# Output of a DFT surrogate (not first-principles results)

When Mg3Ru on amorphous HfSiO4 is calculated with ML-r2SCAN (remark: a learned potential made the glass; this method failed a lab check), the Φ_m,eff is 3.68 eV. We ran ML-r2SCAN on a La₃Ru/amorphous HfO₂ gate stack (remark: a learned potential made the glass; this method failed a lab check) and found that its Φ_m,eff is 3.29 eV. When Ga3Y on amorphous Al2O3 is calculated with ML-r2SCAN (remark: a learned potential made the glass; this method failed a lab check), the Φ_m,eff is 3.62 eV. We ran ML-r2SCAN on a largely disordered MgNi/amorphous HfO₂ gate stack, interfacial oxygen 4.5 nm⁻² (remark: a learned potential made the glass; this method failed a lab check) and found that its Φ_m,eff is 3.77 eV. When a Co₃Be/amorphous SiO₂ gate stack is calculated with ML-r2SCAN (remark: a learned potential made the glass; this method failed a lab check), the Φ_m,eff is 4.18 eV. When a TiW/amorphous ZrO₂ gate stack is calculated with ML-r2SCAN (remark: a learned potential made the glass; this method failed a lab check), the Φ_m,eff is 3.79 eV. We ran ML-r2SCAN on a MnRe/amorphous HfO₂ gate stack (remark: a learned potential made the glass; this method failed a lab check) and found that its Φ_m,eff is 4.08 eV. When a crystalline Cr₃Nb/amorphous ZrO₂ gate stack is calculated with ML-r2SCAN (remark: a learned potential made the glass; this method failed a lab check), the Φ_m,eff is 3.79 eV. When Nb3Bi on amorphous Al2O3 is calculated with ML-r2SCAN (remark: a learned potential made the glass; this method failed a lab check), the Φ_m,eff is 4.18 eV. We ran ML-r2SCAN on a crystalline MoWC₂/amorphous Al₂O₃ gate stack (remark: a learned potential made the glass; this method failed a lab check) and found that its Φ_m,eff is 4.19 eV. We ran ML-r2SCAN on crystalline Zn3HfN4 on amorphous HfO2 (remark: a learned potential made the glass; this method failed a lab check) and found that its Φ_m,eff is 4.07 eV. When OsRu on amorphous Al2O3 with 2 O/nm² between them is calculated with ML-r2SCAN (remark: a learned potential made the glass; this method failed a lab check), the Φ_m,eff is 4.87 eV.